Approximate values from a learned model (not calculations).

[ML-r2SCAN meta-GGA] Re (P63/mmc), aluminum dissolved at low concentration: solution enthalpy referenced to the pure solute element = -0.18 eV
[ML-r2SCAN+U] Li2Ni3AlO6 (C2): bulk elastic modulus = 166 GPa
[ML-r2SCAN meta-GGA] Ac4 I4 O14 Si5 (P1): hole mass = 2.80 m_0
[ML-r2SCAN meta-GGA] Co2 Ga3 Li3 (R3m): formation energy = -0.17 eV per atom
[ML-r2SCAN+rVV10] melt-quenched amorphous Si44Hf33Ge23 (remark: a learned potential made the glass): Young's modulus = 115 GPa
[ML-r2SCAN and r2SCAN+rVV10] ordered Y2Se0.375S2.625 (P21212): static εr = 17.9
[ML-r2SCAN with HSE06's shift] melt-quenched amorphous SiO2-Nb2O5-GeO2 (molar ratio 85.4:8.1:6.5) (remark: a learned potential made the glass; this method failed a lab check): predicted Tauc gap = 5.10 eV
[ML-r2SCAN with HSE06 band edges] MgAg in contact with CdS(10-10) (remark: this method failed a lab check): n-SBH = 0.01 eV
[ML-r2SCAN+rVV10] Ca3 Pb1 S1 Se3 (1 0 0) surface (Pm-3m): ionization potential (IP) = 4.23 eV
[ML-r2SCAN meta-GGA] N6Pd5 (R-3c), neutral Pd vacancy, Pd-rich: formation energy = 0.92 eV
[ML-r2SCAN meta-GGA] amorphous SiO2/HfO2 with a dipole layer of Gd oxide (10.9×10¹⁴ cations/cm²) (remark: a learned potential made the glass; this method failed a lab check; the HfO2 is largely crystalline): ΔVT = -0.446 V
[ML-r2SCAN meta-GGA] B4 In2 Nb3 Ti2 (P-6m2): predicted electronic band gap = 0.00 eV
[ML-RPBE] Ge1 Ir2 Sb2 Zr1 (0 0 1) surface (P-4m2): *CO adsorption energy ΔE from RPBE = -1.48 eV
[ML-r2SCAN meta-GGA] SnSi (F-43m): direction-averaged phonon thermal conductivity of the isotopically pure crystal at room temperature from the Boltzmann transport equation with r2SCAN = 101 W/mK
[ML-HSE06 hybrid DFT] In1 Nd1 O4 Sr1 (I4mm): electronic dielectric constant = 3.87
[ML-r2SCAN meta-GGA] Cu2 Ir2 Nb1 Sc1 V10 (P-3m1): bulk elastic modulus = 195 GPa